In place of calculations or measurements, all entries below give a machine-learned model's estimate of what the named method would yield. Some random noise has been added.

In this work, the interfacial work of separation (both surfaces relaxed, impurity retained by the one that binds it more strongly) for the CoAl(110)/Ta-terminated TaN(10-11) (tungsten carbide structure) interface with C at 12.2 atoms per nm² (remark: not checked against measurements) at the ML-predicted DFT-r2SCAN level is 3.4 J/m^2.
The short answer is that the ML-predicted DFT-HSE06 binding energy (positive if they attract) (between neutral defects) for a complex of a Ga dopant on a Zr site and a P dopant on an O site in zircon-type ZrSiO4 is 3.12 eV.
Estimated best-site segregation energy (interface minus semiconductor interior) for substitutional Mg at the interface between Tb2O3 and Si(100) (remark: an idealized interface; a learned potential made the glass) (ML-predicted DFT-r2SCAN): -1.50 eV.
The ML-predicted DFT-HSE06 number for the pairing energy for neutral defects (positive means attraction) of the (Co_i + O_N) complex in h-BN (P6_3/mmc, hexagonal) is 1.8 eV.
When Mg on a host lattice site sitting between the RuB2 (relaxed from COD 1510818) film and the Ge(100) surface (remark: an idealized interface) is treated with ML-predicted DFT-r2SCAN, the interfacial segregation energy is -1.7 eV.
Density functional theory with ML-predicted DFT-r2SCAN puts the work of separation for Tl(0001) on Pd2Si(0001) (Fe2P structure) with 13.1 C atoms per square nanometre between them (remark: not checked against measurements) at 0.8 J/m^2.
ML-predicted DFT-r2SCAN interfacial segregation energy (energy at the preferred interface site, taking the semiconductor interior as zero) for a single Ti interstitial at the interface that Si(111) forms with Li (bcc) (remark: an idealized interface): about -0.4 eV.
In ML-predicted DFT-r2SCAN, the interfacial work of separation (both surfaces relaxed, impurity retained by the one that binds it more strongly) associated with Pd2Si(11-21) (Fe2P structure) covered first with an amount of F equivalent to 0.50 ML and then with W(110) (remark: not checked against measurements) is 0.62 J/m^2.
In the case of the Mo$_{\mathrm{i}}$–Zr$_{\mathrm{Al}}$ pair in wurtzite aluminium nitride (P6$_{3}$mc, No. 186), the binding energy E$_{b}$ for neutral pair from neutral constituents (positive = bound) from ML-predicted DFT-HSE06 is 0.8 eV.
For reference, the ML-predicted DFT-r2SCAN relaxed separation work for the Ru(0001)-on-Si3N4(10-10) (β-silicon nitride structure) interface carrying F at a dose of 9.1e14 cm^-2 (remark: not checked against measurements) is 1.1 J/m^2.
